{"formula": "orthorhombic Si8GaAl2", "sg": "#71", "xc": "ML-r²SCAN", "ΔH_f [eV atom⁻¹]": 0.1}
{"formula": "orthorhombic In2Rh3Mn", "sg": "#65", "xc": "ML-r²SCAN", "ΔH_f [eV atom⁻¹]": -0.5}
{"formula": "triclinic LiGe2Ga8", "sg": "#2", "xc": "ML-r²SCAN", "ΔH_f [eV atom⁻¹]": 0.0}
{"formula": "tetragonal AuTl32Li7F40", "sg": "#75", "xc": "ML-r²SCAN", "ΔH_f [eV atom⁻¹]": -2.0}